ML-r²SCAN gives Sb12PbO20 (I23, #197) an α_V/3 at 300 K of 17.3 ppm/K.

ML-r2SCAN, quasi-harmonic to first order predicts that ZnSb4F9 (P2/c, #13) has an average linear CTE at 300 K (r2SCAN) of 23.0 ppm/K.

ML-r²SCAN predicts that Ga2Pd2O5 (P42/m) has an α_V/3 at 300 K of 5.7 ppm/K.

ML-r²SCAN gives Zr7Sc2CrN10 (P-1) an α_V/3 at 300 K of 7.0 ppm/K.